Estimated by a model fitted to DFT

Pm-3m BaNbO3(100)/I4/mcm Co2B(101) junction by ML-r²SCAN+rVV10 -> work of separation 3.03 J/m²
I4/mcm SrS2(112) on F-43m AlAs(100) by ML-r²SCAN+rVV10 -> work of separation 1.1 J/m²
Pnma ZrPtGe(100) on Pm-3m TiRu(100) by ML-r²SCAN+rVV10 -> work of separation 4.54 J/m²
Pbcn FeAl3Si2(100)/Pm-3m RbCaF3(100) junction by ML-r²SCAN+rVV10 (remark: this method failed a lab check: work of separation) -> work of separation 0.65 J/m²
Pm-3m HoRh(110)/I4/mcm Ni2B(101) junction by ML-r²SCAN+rVV10 -> work of separation 3.7 J/m²
I-42d CuGaS2(101)/C2/c GdNbO4(110) junction by ML-r²SCAN+rVV10 -> work of separation 0.91 J/m²
P2_12_12_1 ZnO2H2(001)/R-3m LiRhO2(0001) junction by ML-r²SCAN+rVV10 -> work of separation 1.06 J/m²
Pm-3m Ti3InN(100)/Pnnm FeAs2(101) junction by ML-r²SCAN+rVV10 (remark: this method failed a lab check: work of separation) -> work of separation 3.28 J/m²
P4/mmm TaRu(110)/P6_3/mmc V2AlC(0001) junction by ML-r²SCAN+rVV10 -> work of separation 5.28 J/m²
Fd-3m Ti2C(111)/Cmcm SrSn(010) junction by ML-r²SCAN+rVV10 -> work of separation 1.69 J/m²
Cmcm ZrGe2(001) on Pnma Ca2Sn(001) by ML-r²SCAN+rVV10 (remark: this method failed a lab check: work of separation) -> work of separation 1.42 J/m²
TiAl(101)/AlN(10−10) by ML-r²SCAN+rVV10 (remark: this method failed its lab check) -> work of separation 2.96 J/m²
P-3m1 Zr5Te6(11-20)/Fm-3m AgBr(111) junction by ML-r²SCAN+rVV10 (remark: this method failed a lab check: work of separation) -> work of separation 1.19 J/m²
P6_3mc CuI(10-10)/Fm-3m MgS(100) junction by ML-r²SCAN+rVV10 -> work of separation 0.38 J/m²
P-3m1 PtTe2(0001)/P6_3/mmc SrIn2P2(0001) junction by ML-r²SCAN+rVV10 (remark: this method failed a lab check: work of separation) -> work of separation 1.26 J/m²
P-43m Cu3TaSe4(100)/I4/mmm Ba2ZrS4(001) junction by ML-r²SCAN+rVV10 -> work of separation 0.74 J/m²